Estimated by a model fitted to DFT

Mo3Ge(100) (Pm-3n) on a Ta2Te3(20-1) (C2/m) substrate by surrogate r²SCAN+rVV10 -> work of separation (WoS) 1.57 J/m^2
ScRh3(111) (Pm-3m) on a Pd(110) (Fm-3m) substrate by surrogate r²SCAN+rVV10 -> work of separation (WoS) 3.71 J/m^2
LiH(100) (Fm-3m) on a ZnAs2(100) (P21/c) substrate by surrogate r²SCAN+rVV10 -> work of separation (WoS) 0.46 J/m^2
Pd(001) deposited on orthorhombic perovskite-type CaZrO3(001) by surrogate r²SCAN+rVV10 (remark: this method failed a lab check: a work of adhesion's change between two substrates) -> interfacial cleavage energy 1.37 J/m^2
Zr2Si(101) (I4/mcm) on a TbAs(100) (Fm-3m) substrate by surrogate r²SCAN+rVV10 -> work of separation (WoS) 1.93 J/m^2
Gd3GaO6(110) (Cmc21) on a NaN3(01-12) (R-3m) substrate by surrogate r²SCAN+rVV10 -> work of separation (WoS) 0.95 J/m^2
Ag(111) (Fm-3m) on a LaNbO4(22-1) (C2/c) substrate by surrogate r²SCAN+rVV10 (remark: this method failed a lab check: work of separation) -> work of separation (WoS) 0.78 J/m^2
CoAl(110) (Pm-3m) on a FeNi3(100) (Pm-3m) substrate by surrogate r²SCAN+rVV10 -> work of separation (WoS) 4.51 J/m^2
MoB2(10-14) (R-3m) on a Zn(0001) (P63/mmc) substrate by surrogate r²SCAN+rVV10 -> work of separation (WoS) 2.07 J/m^2
Nb(110) (Im-3m) on a ThP(100) (Fm-3m) substrate by surrogate r²SCAN+rVV10 -> work of separation (WoS) 2.63 J/m^2
P6/mmm MgB2(10-11) on Fd-3m ZrMo2(111) by surrogate r²SCAN+rVV10 -> work of separation (WoS) 3.92 J/m^2
MgPd(100) (Pm-3m) on a CoGe(110) (C2/m) substrate by surrogate r²SCAN+rVV10 -> work of separation (WoS) 2.88 J/m^2
TbTe(100) (Fm-3m) on a Pm(0001) (P63/mmc) substrate by surrogate r²SCAN+rVV10 -> work of separation (WoS) 1.54 J/m^2
LaMg(111) (Pm-3m) on a MgPSe3(0001) (R-3) substrate by surrogate r²SCAN+rVV10 (remark: this method failed a lab check: work of separation) -> work of separation (WoS) 2.26 J/m^2
Au(110) (Fm-3m) on a MoO2(10-1) (P21/c) substrate by surrogate r²SCAN+rVV10 -> work of separation (WoS) 0.78 J/m^2
TaAs2(20-1) (C2/m) on a HfO2(10-1) (P21/c) substrate by surrogate r²SCAN+rVV10 (remark: this method failed a lab check: work of separation) -> work of separation (WoS) 1.28 J/m^2
Al(111) deposited on Sr-terminated orthorhombic perovskite-type SrHfO3(101) by surrogate r²SCAN+rVV10 (remark: this method failed a lab check: a work of adhesion's change between two substrates) -> interfacial cleavage energy 1.19 J/m^2
TaSi2(10-10) (P6422) on a CoF2(100) (P42/mnm) substrate by surrogate r²SCAN+rVV10 (remark: this method failed a lab check: work of separation) -> work of separation (WoS) 1.95 J/m^2
Ru4Si3(001) (Pnma) on a NdPO4(010) (P21/c) substrate by surrogate r²SCAN+rVV10 (remark: this method failed a lab check: work of separation) -> work of separation (WoS) 0.91 J/m^2
Ta2C(0001) (P-3m1) on an Ag(100) (Fm-3m) substrate by surrogate r²SCAN+rVV10 -> work of separation (WoS) 3.3 J/m^2
Ce(001) deposited on δ-MoN-type MoN(10−11) by surrogate r²SCAN+rVV10 (remark: this method has passed no lab check, and failed one on pairs that react) -> interfacial cleavage energy 3.59 J/m^2
F-43m CdS(110) on Fd-3m Lu2Ti2O7(110) by surrogate r²SCAN+rVV10 -> work of separation (WoS) 0.5 J/m^2
Pd(111) (Fm-3m) on a Ni2Si(100) (Pnma) substrate by surrogate r²SCAN+rVV10 -> work of separation (WoS) 4.15 J/m^2
TaNi2(001) (I4/mmm) on an AgInS2(101) (I-42d) substrate by surrogate r²SCAN+rVV10 (remark: this method failed a lab check: work of separation) -> work of separation (WoS) 2.32 J/m^2